Neural-network predictions for possibly hypothetical materials (not first-principles results)

compound	symmetry	method	low-frequency dielectric constant
triclinic RaTmLu₃O₈	#2	ML-PBE0	15
MgZn2WO6	R3	ML-r2SCAN and HSE06	24
monoclinic AcSnF₇	#4	ML-r2SCAN	6.5
orthorhombic CsTbCdTe₃	#63	ML-r2SCAN and r2SCAN+rVV10	12
triclinic C₁₈H₄F₁₀N₂O	#1	ML-r2SCAN and r2SCAN+rVV10	3.8
orthorhombic Ca₂ZnP₂	#36	ML-r2SCAN and r2SCAN+rVV10	16
GeMoO5	Ima2	ML-r2SCAN+U and HSE06	13
K2NiP2	Cmcm	ML-r2SCAN	11
orthorhombic Si₃Ni₂S₂O₁₂	#25	ML-r2SCAN	5.5
β-lithium ammonium sulfate	#33	ML-r2SCAN	5.4
Cu3NbSeTe3	R3m	ML-r2SCAN	9
rhombohedral Sr₆LaAl(BO₃)₆	#148	ML-r2SCAN0	10
monoclinic Rb₇U₇BeBr₂₈O₈	#12	ML-r2SCAN	8
hexagonal Ni₂W₃O₈	#186	ML-r2SCAN+U and HSE06	11
RbGdF4	P4/mmm	ML-r2SCAN	8
tetragonal ordered CdSe₀.₅S₀.₅	#122	ML-r2SCAN and r2SCAN+rVV10	9